Surrogate-model predictions for materials that may not exist (not simulated directly)

We ran ML-r²SCAN+rVV10 on Sc2EuSe4 in Pnma and found that its mean lattice thermal conductivity with one isotope of each element at 300 K by the Boltzmann equation in r2SCAN is 2.8 W/(m K).
We ran ML-r²SCAN on Ba2AgSi2O8 in C2/m (at 300 K) and found that its isotopically pure lattice thermal conductivity is 3.1 W/(m K).
When BiMgBa2Sb in Cmc2_1 (at 300 K) is calculated with ML-r²SCAN+rVV10, the isotopically pure lattice thermal conductivity is 1.7 W/(m K).
When TaHfBiO6 in P1 (temperature: 300) is calculated with ML-r²SCAN, the mean lattice thermal conductivity with one isotope of each element at 300 K by the Boltzmann equation in r2SCAN is 2.6 W/(m K).
When Ba8Sn3GeP8 in P4/nmm (temperature: 300) is calculated with ML-r²SCAN, the mean lattice thermal conductivity with one isotope of each element at 300 K by the Boltzmann equation in r2SCAN is 0.9 W/(m K).
We ran ML-r²SCAN+U on Fe5Zr5Se6O9 in R-3m (at 300 K) and found that its isotopically pure lattice thermal conductivity is 4 W/(m K).
We ran ML-r²SCAN on La2SeSF2 in P4mm (at 300 K) and found that its isotopically pure lattice thermal conductivity is 4 W/(m K).
We ran ML-r²SCAN+rVV10 on Ca2TeS in R3m (temperature: 300) and found that its mean lattice thermal conductivity with one isotope of each element at 300 K by the Boltzmann equation in r2SCAN is 2.7 W/(m K).
We ran ML-r²SCAN+rVV10 on MnH3C7O3 in P41 (at 300 K) and found that its isotopically pure lattice thermal conductivity is 1.6 W/(m K).
When Mg5Al6O14 in Pmma (temperature: 300) is calculated with ML-r²SCAN, the mean lattice thermal conductivity with one isotope of each element at 300 K by the Boltzmann equation in r2SCAN is 21 W/(m K).
When NaCrP2O7 in C2 (at 300 K) is calculated with ML-r²SCAN+U, the isotopically pure lattice thermal conductivity is 2.4 W/(m K).
When Cd2Tb2KCsTe6 in Cmcm (temperature: 300) is calculated with ML-r²SCAN+rVV10, the mean lattice thermal conductivity with one isotope of each element at 300 K by the Boltzmann equation in r2SCAN is 0.8 W/(m K).
We ran ML-r²SCAN on BiAlK in P2_1/c (at 300 K) and found that its isotopically pure lattice thermal conductivity is 0.9 W/(m K).
We ran ML-r²SCAN on Sn13Pa6Ba2O31 in Cmc2_1 (at 300 K) and found that its isotopically pure lattice thermal conductivity is 1.4 W/(m K).
When ThRb4O4 in P-1 (temperature: 300) is calculated with ML-r²SCAN, the mean lattice thermal conductivity with one isotope of each element at 300 K by the Boltzmann equation in r2SCAN is 1.0 W/(m K).
When TaZn2PN4 in P2_1/m is calculated with ML-r²SCAN, the mean lattice thermal conductivity with one isotope of each element at 300 K by the Boltzmann equation in r2SCAN is 9 W/(m K).
When K2WOCl5 in I4mm (at 300 K) is calculated with ML-r²SCAN+U, the isotopically pure lattice thermal conductivity is 0.6 W/(m K).
We ran ML-r²SCAN on GaSrLiF6 in P4_2nm (temperature: 300) and found that its mean lattice thermal conductivity with one isotope of each element at 300 K by the Boltzmann equation in r2SCAN is 1.4 W/(m K).
We ran ML-r²SCAN on BaAs2O6 in P-31m (at 300 K) and found that its isotopically pure lattice thermal conductivity is 11 W/(m K).
When ZnLi2S2 in Ibam is calculated with ML-r²SCAN, the mean lattice thermal conductivity with one isotope of each element at 300 K by the Boltzmann equation in r2SCAN is 3.1 W/(m K).
We ran ML-r²SCAN on Ruddlesden-Popper Ti3Ca4O10 and found that its mean lattice thermal conductivity with one isotope of each element at 300 K by the Boltzmann equation in r2SCAN is 2.6 W/(m K).
We ran ML-r²SCAN on As2Te2Se in R-3m and found that its mean lattice thermal conductivity with one isotope of each element at 300 K by the Boltzmann equation in r2SCAN is 1.3 W/(m K).
We ran ML-r²SCAN on Th13O14Te12 in P-3m1 and found that its mean lattice thermal conductivity with one isotope of each element at 300 K by the Boltzmann equation in r2SCAN is 5 W/(m K).
We ran ML-r²SCAN on NiZn3Te2S2 in I-42m (temperature: 300) and found that its mean lattice thermal conductivity with one isotope of each element at 300 K by the Boltzmann equation in r2SCAN is 9 W/(m K).